Rough figures, taken from calculations and perturbed at random

Task: estimate the approximate HSE06 result for the Ca(Al)–Mg(Al) complex in alpha-Al2O3 (R-3c, rhombohedral) (remark: the host may rearrange around Ca_Al–Mg_Al(+2)).
Answer: pairing energy (> 0 is attractive) for p-type limit, EF = Ev 0.43 eV

Task: estimate the approximate HSE06 result for N(O) in cubic Sc2O3 (Ia-3, cubic).
Answer: transition level (0/+2) above Ev 1.41 eV